Estimates, from a fitted model

# ML-estimated Poisson's ratio; ML-estimated volume per atom [Å³]
Zn2Si0.92Ge0.08H2O5, 0.35 11.5
LaMn2Al20, 0.22 16.8
La1.2Sr2.68Ba0.02IrO7.35, 0.33 14.6
Ca8C4Cl9B7, 0.28 17.8
Ni4Sb9.38Sn2.62, 0.28 23
MgI1.4Cl0.6, 0.26 31
Gd0.97Lu0.03, 0.25 33
ErNbO4, 0.31 12.2
PSn2, 0.26 24
La3OSn, 0.31 26
Ge0.5N0.96O0.5, 0.22 13.5
monoclinic Ag2S0.9Se0.1 (P21/c), 0.42 19.3
InP0.86Sb0.14, 0.29 27
Cr2Ti2FeC3, 0.25 10.1
Re0.8Zr0.2, 0.34 16.3
ZrPd2, 0.39 16.8